Machine-learning estimates, not calculations

Calculations on a single Cr interstitial immediately neighbouring the V_C defect in 4H-SiC with estimated HSE06 yield a binding energy for all-neutral constituents of 3.79 eV.
Calculations on a complex of a Li_In substitution and substitutional yttrium on the indium sublattice in crystalline InGaZnO4, with Ga and Zn ordered in rows with ML-predicted HSE06 yield a binding energy of the pair in charge state -2 of 0.13 eV.
Calculations on the first-neighbour pair formed by a single Mo atom replacing Ga and interstitial Ga in β-Ga2O3 with ML-predicted HSE06 yield a pair binding energy at total charge -1 of 0.8 eV.
Calculations on one Y atom in place of a host Ga atom as a nearest neighbour of Mg at a site normally held by Ga in wurtzite GaN with estimated HSE06 yield a binding energy (positive if they attract) (Fermi level at mid-gap) of 0.01 eV.
Calculations on the nearest-neighbour pair of Mn at a site normally held by Sn and a single Ni interstitial in rutile SnO2 with ML-HSE06 yield a binding energy evaluated at the conduction band's bottom of 0.97 eV.
With estimated HSE06, we obtain for the C_Sn-P_Sn pair in α-SnO a binding energy (positive if they attract) (C_Sn(+2) + P_Sn(+1) → C_Sn–P_Sn(+3)) of 0.58 eV.
Calculations on an extra N atom between lattice sites next to Ga occupying one In site in bixbyite In2O3 (space group Ia-3) with ML-estimated HSE06 yield a charge-neutral pair binding energy of 0.42 eV.
With estimated HSE06, we obtain for titanium on the silicon site paired with a Fe_i interstitial in hafnon, HfSiO4 a binding energy for Ti_Si(0) + Fe_i(+4) → Ti_Si–Fe_i(+4) of 0.38 eV.